These calculated values have been blurred a little, so none is exact

Zr on In's site next to interstitial H in bixbyite In2O3 [Ia-3] was studied in approximate HSE, where its pairing energy (Zr_In⁺¹ + H_i⁺¹ → (Zr_In-H_i)⁺², positive if bound) equals -0.41 eV.
Within approximate HSE, Sr on Zr's site next to Y on Zr's site in monoclinic ZrO2 [P21/c] is found to have a pairing energy (Fermi level at the conduction band minimum, positive if bound) of -0.25 eV.
Within approximate HSE, the vacancy-W pair (VO–WHf) in HfZrO4 [Pc, No. 7] (alloy in an ordered configuration) (remark: some electrons of W_Hf–v_O(-4) may be the host's own; some electrons of W_Hf(-3) may be the host's own) is found to have a pairing energy (W_Hf⁻³ + Vac_O⁻¹ → (W_Hf-Vac_O)⁻⁴, positive if bound) of 1.53 eV.
Ti on Si's site next to interstitial H in 4H-SiC [P63mc] was studied in approximate HSE, where its pairing energy (Fermi level in the middle of the gap, positive if bound) equals 1 eV.
Within approximate HSE, the H-P pair (H_i–P_Si) in α-quartz SiO2 is found to have a pairing energy (neutral pair from neutral constituents, positive if bound) of 4.09 eV.
Within approximate HSE, the Cl-Sb pair (Cl_i–Sb_Si) in Si-I (remark: Sb_Si–Cl_i(+2) is lower with its parts further apart) is found to have a pairing energy (Fermi level at the valence band maximum, positive if bound) of -0.21 eV.
Within approximate HSE, a nitrogen–gallium divacancy (VN–VGa) in α-GaN (remark: a lower state of v_Ga–v_N(+2) may be missing) is found to have a pairing energy (Vac_Ga⁺¹ + Vac_N⁺¹ → (Vac_Ga-Vac_N)⁺², positive if bound) of 2.49 eV.
N on O's site next to Ti on Hf's site in monoclinic HfO2 [P21/c] was studied in approximate HSE, where its pairing energy (neutral pair from neutral constituents, positive if bound) equals 0.33 eV.
The Sn-Mg pair (SnGa–MgGa) in beta-Ga2O3 [C2/m, No. 12] was studied in approximate HSE, where its pairing energy (Mg_Ga⁰ + Sn_Ga⁺¹ → (Mg_Ga-Sn_Ga)⁺¹, positive if bound) equals 0.36 eV.
Within approximate HSE, the B-As pair (BGa–AsGa) in zinc-blende GaAs is found to have a pairing energy (As_Ga⁺² + B_Ga⁰ → (As_Ga-B_Ga)⁺², positive if bound) of 0.42 eV.
The Ga-Cl pair (GaZn–ClO) in zincite (ZnO) was studied in approximate HSE, where its pairing energy (Fermi level at the conduction band minimum, positive if bound) equals -0.78 eV.
Within approximate HSE, the Si-S pair (SiIn–SP) in zinc-blende InP [F-43m, No. 216] is found to have a pairing energy (S_P⁺¹ + Si_In⁺¹ + e⁻ → (S_P-Si_In)⁺¹, positive if bound) of -0.37 eV.
The B-Al pair (BSi–AlSi) in zircon-type HfSiO4 was studied in approximate HSE (remark: Al_Si–B_Si can rearrange into a lower defect), where its pairing energy (Fermi level at the conduction band minimum, positive if bound) equals -0.4 eV.